Estimates, from a fitted model

ML-estimated formation enthalpy [eV/atom]
NaFeH2CO5, -1.54
YAgH4, -0.34
K3AsS3, -1.12
Ni4Si, -0.37
BaBeH4, -0.45
Rb3S13, -0.50
TiTeO4, -2.21
P2Pb2.4Cu0.6O8 (C2/c), -2.03
LiNbBr6, -1.19
As0.69S3.31, -0.05
Ir7Al, -0.24
CdBi6Se8Br4, -0.49
rubidium magnesium iodide, -1.48
Ca0.26Y0.22F2.74 (Fm-3m), -2.06
Co2V5TiGe4, -0.44
WRbO3, -2.23
MnNiO2, -1.66
MoCr2, 0.04
MnRu2O4, -1.38
NbBe12, -0.16
Mg8Cs6O11, -2.41
ErHg3 (P63/mmc), -0.43
SrCr7Ni3O16, -2.18
tellurium disulfide, 0.00